At the ML-r²SCAN level, Rh3ScLi4O8 (R-3m, rhombohedral) shows a hole effective mass of 4.0 m0.
At the ML-r2SCAN+rVV10 level, Ir2Bi (P63/mmc) shows a bulk modulus B0 of 198 GPa.
According to ML-r2SCAN+rVV10, Hf-Si-Zr-O glass (cation ratio Hf:Si:Zr = 58:22:20) (remark: a learned potential made the glass) has a material density of 7.08 g/cm3.
At the ML-r2SCAN+rVV10 with HSE06 band edges level, Se vacancy in AgAl5Se8 (P-42m) (in the growth that favours it most) (remark: further charges may be stable) shows a formation energy for EF in the middle of the band gap of 1.64 eV.
According to ML-r2SCAN+U, RbFeC2O6 (R-3, rhombohedral) has a hole effective mass of 4.7 m0.
At the ML-DD-RSH-CAM level, Co on Nb's site in CoNbO4 (P21/c) (remark: further charges may be stable) shows an acceptor ionization energy (0/−) of 1.05 eV.
At the ML-r2SCAN with HSE06 band edges level, ZrIr3 on AlGaN2(0001) (remark: this method failed a lab check) shows a Schottky barrier to the conduction band of 2.00 eV.
At the ML-r2SCAN with HSE06 band edges level, a substitutional lithium impurity at the calcium site in orthorhombic potassium calcium fluoride (Pnma, orthorhombic) (remark: further charges may be stable) shows an acceptor ionization energy (0/−) of 2.81 eV.